ML estimates for real and hypothetical materials.

[ML-DFT (r2SCAN)] Mg2TiIr2 [I4/mmm, #139]: shear modulus of elasticity = 67 GPa
[ML-DFT (r2SCAN)] crystalline W3ZrC4/amorphous Al2O3 (remark: a learned potential made the glass): ideal work of separation with unrelaxed surfaces = 1.31 J m⁻²
[ML-DFT (r2SCAN)] amorphous SiO2/HfO2 with a mixed-oxide dipole layer (75% Lu, 25% C) (remark: a learned potential made the glass; this method failed a lab check; the HfO2 is largely crystalline): ΔVth = -0.279 V
[ML-DFT (r2SCAN)] HfBa3N [P2/m]: predicted band-gap energy = 0.00 eV
[ML-r2SCAN+rVV10] MgTa5Ti2Ni4Se8 [P6_3/mmc, #194]: intraband plasma frequency = 1.50 eV
[ML-r2SCAN+rVV10] RbNaGa2P4 [P4/mmm, #123], (212) face: surface formation energy = 0.52 J m⁻²
[ML-DFT (r2SCAN)] Y2ZnSe4 [C2/m], (31-2) surface, from the bulk band edges: valence band maximum below the vacuum level = 5.68 eV
[ML-HSE06+SOC] In0.4375Ga0.5625As0.0625P0.9375/AlxGa1−xAs (x = 0.6875) heterojunction, pseudomorphic on GaAs(001) (remark: this method failed a lab check): barrier height for electrons going from In0.4375Ga0.5625As0.0625P0.9375 to Al0.6875Ga0.3125As = 0.12 eV
[ML-r2SCAN+rVV10 with HSE06 band edges] Ta(110) on Ta2O5(110) (B-type pentoxide structure): n-type SBH = 0.69 eV
[ML-DFT (r2SCAN)] barium orthothiosilicate [P2_1/m, #11], (10-1) face, from the bulk band edges: valence band maximum below the vacuum level = 4.58 eV
[ML-DFT (r2SCAN)] Co/AlGaN2 (0001): energy per unit interface area = 2.74 J m⁻²
[ML-r2SCAN with HSE06 band edges] K2Nb3SbO11 [P1, #1], native K interstitial, under the most favorable growth conditions for the defect (remark: further charges may be stable): E_form (EF at midgap) = 1.36 eV